According to ML-r2SCAN+rVV10, TiAl2Sn4Ge3Sb8 (P4/mmm) has a formation energy per atom of 0.02 eV per atom.